Estimates, from a fitted model

Columns: ML-estimated Young's modulus [gigapascals]; ML-estimated melting temperature [K]; ML-estimated formation energy [eV/atom]; ML-estimated Debye temperature [K]
Nb$_{0.33}$Fe$_{0.335}$Sn$_{0.1005}$Ni$_{0.2345}$ is 190 1588 -0.24 330
PrZn3.5Sn1.5 is 110 1166 -0.41 290
Ti0.67Zr0.33N0.96 is 430 3071 -1.83 730
V$_{1.9}$Ni$_{0.1}$Cl is 90 1476 -0.81 330
VGe$_{2}$ is 250 1442 -0.17 490
Ta$_{6}$AlSiN$_{4}$ is 320 2447 -0.98 390
MgGe$_{4}$Os$_{2}$ is 170 1497 -0.21 320
TlNa$_{2}$Se$_{2}$ is 30 868 -0.85 170